Estimates, from a fitted model

Columns: ML-estimated refractive index; ML-estimated band gap [eV]; ML-estimated Debye temperature [K]; ML-estimated total thermal conductivity [W/(m K)]
Cl5GaHYb: 1.69 3.18 170 1.00
SbH3SeF6: 1.59 3.63 190 0.80
BaTaF7: 1.49 7.50 260 1.58
MgAuF5: 1.53 3.57 260 2.18
Cs2CuCl4H4O2: 1.64 2.92 180 0.86
Li7Cl3O2: 1.67 6.99 560 3.58
Lu2Ag4Se4S: 2.89 1.46 180 0.456
K2Rb3TbCd2Br12: 1.70 4.04 140 0.406